Learned estimates of DFT results (not first-principles results)

Compound	Theory	Remark	Result
interface of LaxBi1−xScO3 (x = 0.5) with KTaO3, (001) orientation, at the in-plane lattice constant of BaSnO3	an ML model of a dielectric-dependent hybrid with spin–orbit coupling	this method failed a lab check	conduction-band offset (KTaO3 minus La0.5Bi0.5ScO3) -0.91 eV
interface of Ba0.5Pb0.5Hf0.25Ti0.75O3 with KNbO3, (001) orientation, at the in-plane lattice constant of BiSc0.75In0.25O3	an ML model of a dielectric-dependent hybrid with spin–orbit coupling	this method failed a lab check	conduction-band offset (KNbO3 minus Ba0.5Pb0.5Hf0.25Ti0.75O3) -0.39 eV
AgNbO3/AgNbO3 on CaTiO3(001)	an ML model of a dielectric-dependent hybrid with spin–orbit coupling	this method failed a lab check	conduction-band offset (second layer minus the first layer) -0.01 eV
β-Al0.25Ga1.75O3/β-Ga2O3 on β-Al0.75In0.25GaO3(−201)	an ML model of a dielectric-dependent hybrid with spin–orbit coupling	this method failed a lab check	conduction-band offset (β-Ga2O3 minus β-Al0.25Ga1.75O3) -0.16 eV
interface of BaHfxTi1−xO3 (x = 0.75) with LaAlxLu1−xO3 (x = 0.25), (001) orientation, at the in-plane lattice constant of PrScO3	an ML model of a dielectric-dependent hybrid with spin–orbit coupling	this method failed a lab check	conduction-band offset (LaAl0.25Lu0.75O3 minus BaHf0.75Ti0.25O3) 2.57 eV
interface of CaxPb1−xHfO3 (x = 0.5) with AgTaO3, (001) orientation, at the in-plane lattice constant of BiInO3	an ML model of a dielectric-dependent hybrid with spin–orbit coupling	this method failed a lab check	conduction-band offset (AgTaO3 minus Ca0.5Pb0.5HfO3) -1.64 eV
interface of La0.5Bi0.5Al0.25Sc0.75O3 with SrHfO3, (001) orientation, at the in-plane lattice constant of CaTiO3	an ML model of a dielectric-dependent hybrid with spin–orbit coupling	this method failed a lab check	conduction-band offset (SrHfO3 minus La0.5Bi0.5Al0.25Sc0.75O3) 1.35 eV
interface of β-(AlxGa1−x)2O3 (x = 0.375) with β-Al1.5In0.25Ga0.25O3, (010) orientation, at the in-plane lattice constant of β-Al0.25In0.25Ga1.5O3	an ML model of a dielectric-dependent hybrid with spin–orbit coupling	this method failed a lab check	conduction-band offset (β-Al1.5In0.25Ga0.25O3 minus β-Al0.75Ga1.25O3) 0.21 eV
interface of KNbO3 with AgTaO3, (001) orientation, at the in-plane lattice constant of Ba0.5Ca0.5TiO3	an ML model of a dielectric-dependent hybrid with spin–orbit coupling	this method failed a lab check	conduction-band offset (AgTaO3 minus KNbO3) 0.86 eV
interface of β-Al1.25In0.25Ga0.5O3 with β-(AlxGa1−x)2O3 (x = 0.625), (−201) orientation, at the in-plane lattice constant of β-Al0.5Ga1.5O3	an ML model of a dielectric-dependent hybrid with spin–orbit coupling	this method failed a lab check	conduction-band offset (β-Al1.25Ga0.75O3 minus β-Al1.25In0.25Ga0.5O3) 0.28 eV
interface of PbTiO3 with CaxPb1−xSnO3 (x = 0.5), (001) orientation, at the in-plane lattice constant of Sr0.5Pb0.5Hf0.75Sn0.25O3	an ML model of a dielectric-dependent hybrid with spin–orbit coupling	this method failed a lab check	conduction-band offset (Ca0.5Pb0.5SnO3 minus PbTiO3) 0.48 eV
interface of LaScO3 with BaTixGe1−xO3 (x = 0.25), (001) orientation, at the in-plane lattice constant of KTa0.25Nb0.75O3	an ML model of a dielectric-dependent hybrid with spin–orbit coupling	this method failed a lab check	conduction-band offset (BaTi0.25Ge0.75O3 minus LaScO3) -2.95 eV
interface of NaTaO3 with SrSnxTi1−xO3 (x = 0.5), (001) orientation, at the in-plane lattice constant of AgTaO3	an ML model of a dielectric-dependent hybrid with spin–orbit coupling	this method failed a lab check	conduction-band offset (SrSn0.5Ti0.5O3 minus NaTaO3) 0.89 eV
β-Al0.25In0.5Ga1.25O3/β-In0.25Ga1.75O3 on β-Al1.25Ga0.75O3(010)	an ML model of a dielectric-dependent hybrid with spin–orbit coupling	this method failed a lab check	conduction-band offset (β-In0.25Ga1.75O3 minus β-Al0.25In0.5Ga1.25O3) 0.11 eV
interface of KxNa1−xNbO3 (x = 0.5) with BaTiO3, (001) orientation, at the in-plane lattice constant of NaNbO3	an ML model of a dielectric-dependent hybrid with spin–orbit coupling	this method failed a lab check	conduction-band offset (BaTiO3 minus K0.5Na0.5NbO3) 0.46 eV
interface of β-Al0.25In0.5Ga1.25O3 with β-Al1.5In0.25Ga0.25O3, (010) orientation, at the in-plane lattice constant of β-Ga2O3	an ML model of a dielectric-dependent hybrid with spin–orbit coupling	this method failed a lab check	conduction-band offset (β-Al1.5In0.25Ga0.25O3 minus β-Al0.25In0.5Ga1.25O3) 1.29 eV
interface of PbHfxSn1−xO3 (x = 0.75) with Ba0.5Sr0.5Hf0.75Sn0.25O3, (001) orientation, at the in-plane lattice constant of Ba0.5Pb0.5Hf0.5Ti0.5O3	an ML model of a dielectric-dependent hybrid with spin–orbit coupling	this method failed a lab check	conduction-band offset (Ba0.5Sr0.5Hf0.75Sn0.25O3 minus PbHf0.75Sn0.25O3) 1.97 eV
interface of BaTiO3 with BaxPb1−xTiO3 (x = 0.5), (001) orientation, at the in-plane lattice constant of SrTiO3	an ML model of a dielectric-dependent hybrid with spin–orbit coupling	this method failed a lab check	conduction-band offset (Ba0.5Pb0.5TiO3 minus BaTiO3) -0.04 eV
interface of β-Al0.25In0.25Ga1.5O3 with β-(InxGa1−x)2O3 (x = 0.125), (010) orientation, at the in-plane lattice constant of β-AlGaO3	an ML model of a dielectric-dependent hybrid with spin–orbit coupling	this method failed a lab check	conduction-band offset (β-In0.25Ga1.75O3 minus β-Al0.25In0.25Ga1.5O3) -0.24 eV
interface of Y0.5Bi0.5Ga0.25Lu0.75O3 with AgTaxNb1−xO3 (x = 0.25), (001) orientation, at the in-plane lattice constant of PbSnO3	an ML model of a dielectric-dependent hybrid with spin–orbit coupling	this method failed a lab check	conduction-band offset (AgTa0.25Nb0.75O3 minus Y0.5Bi0.5Ga0.25Lu0.75O3) -1.88 eV
β-Al0.5Ga1.5O3/β-Al0.75In0.25GaO3 on β-Al1.5In0.25Ga0.25O3(001)	an ML model of a dielectric-dependent hybrid with spin–orbit coupling	this method failed a lab check	conduction-band offset (β-Al0.75In0.25GaO3 minus β-Al0.5Ga1.5O3) 0.01 eV
interface of CaZrxTi1−xO3 (x = 0.75) with SrTiO3, (001) orientation, at the in-plane lattice constant of K0.5Ag0.5NbO3	an ML model of a dielectric-dependent hybrid with spin–orbit coupling	this method failed a lab check	conduction-band offset (SrTiO3 minus CaZr0.75Ti0.25O3) -0.96 eV
interface of β-Ga2O3 with β-(AlxGa1−x)2O3 (x = 0.75), (−201) orientation, at the in-plane lattice constant of β-In0.25Ga1.75O3	an ML model of a dielectric-dependent hybrid with spin–orbit coupling	this method failed a lab check	conduction-band offset (β-Al1.5Ga0.5O3 minus β-Ga2O3) 1.17 eV
interface of β-(InxGa1−x)2O3 (x = 0.25) with β-(AlxGa1−x)2O3 (x = 0.625), (001) orientation, at the in-plane lattice constant of β-Lu0.25Ga1.75O3	an ML model of a dielectric-dependent hybrid with spin–orbit coupling	this method failed a lab check	conduction-band offset (β-Al1.25Ga0.75O3 minus β-In0.5Ga1.5O3) 1.42 eV
interface of BaSnxTi1−xO3 (x = 0.25) with Ba0.5Pb0.5Hf0.75Ti0.25O3, (001) orientation, at the in-plane lattice constant of Ba0.5Sr0.5TiO3	an ML model of a dielectric-dependent hybrid with spin–orbit coupling	this method failed a lab check	conduction-band offset (Ba0.5Pb0.5Hf0.75Ti0.25O3 minus BaSn0.25Ti0.75O3) 0.78 eV
interface of β-AlInxGa1−xO3 (x = 0.5) with β-Al1.25In0.5Ga0.25O3, (001) orientation, at the in-plane lattice constant of β-Ga2O3	an ML model of a dielectric-dependent hybrid with spin–orbit coupling	this method failed a lab check	conduction-band offset (β-Al1.25In0.5Ga0.25O3 minus β-AlIn0.5Ga0.5O3) 0.32 eV
interface of β-AlGaO3 with β-(InxGa1−x)2O3 (x = 0.125), (010) orientation, at the in-plane lattice constant of β-AlIn0.25Ga0.75O3	an ML model of a dielectric-dependent hybrid with spin–orbit coupling	this method failed a lab check	conduction-band offset (β-In0.25Ga1.75O3 minus β-AlGaO3) -1.36 eV
interface of β-(AlxGa1−x)2O3 (x = 0.375) with β-(AlxGa1−x)2O3 (x = 0.75), (001) orientation, at the in-plane lattice constant of β-In0.5Ga1.5O3	an ML model of a dielectric-dependent hybrid with spin–orbit coupling	this method failed a lab check	conduction-band offset (β-Al1.5Ga0.5O3 minus β-Al0.75Ga1.25O3) 0.59 eV
interface of SrxPb1−xSnO3 (x = 0.5) with BaxPb1−xHfO3 (x = 0.5), (001) orientation, at the in-plane lattice constant of BaSnO3	an ML model of a dielectric-dependent hybrid with spin–orbit coupling	this method failed a lab check	conduction-band offset (Ba0.5Pb0.5HfO3 minus Sr0.5Pb0.5SnO3) 1.39 eV
Ba0.5Pb0.5HfO3/CaZrO3 on PbSnO3(001)	an ML model of a dielectric-dependent hybrid with spin–orbit coupling	this method failed a lab check	conduction-band offset (CaZrO3 minus Ba0.5Pb0.5HfO3) 1.11 eV
Ca0.5Pb0.5HfO3/LaSc0.5In0.5O3 on Ba0.5Pb0.5SnO3(001)	an ML model of a dielectric-dependent hybrid with spin–orbit coupling	this method failed a lab check	conduction-band offset (LaSc0.5In0.5O3 minus Ca0.5Pb0.5HfO3) 1.03 eV
KTaO3/CaTi0.75Ge0.25O3 on Sr0.5Pb0.5TiO3(001)	an ML model of a dielectric-dependent hybrid with spin–orbit coupling	this method failed a lab check	conduction-band offset (CaTi0.75Ge0.25O3 minus KTaO3) 0.33 eV